* BeCd₂BaSe₄ (I4̄, #82), Pr substitutional on Cd (Pr(Cd)): ML-r²SCAN+rVV10 with HSE06 band edges (remark: further charges may be stable; 4f levels left out) transition level above valence band (+1/0) 2.2 eV
* Ga₃PtZr₄ (Pmm2, #25): ML-DFT (r2SCAN) (remark: without LO-TO splitting) highest zone-center phonon 246 cm⁻¹
* fcc Pd (110) on a fluorite-type PtIn₂ (110) substrate: ML-r²SCAN+rVV10 (remark: this method failed a lab check) work of separation 3.3 J/m²
* LuAl gate electrode on HfO₂: ML-DFT (r2SCAN) (remark: a learned potential made the glass) unrelaxed work of separation 3.4 J/m²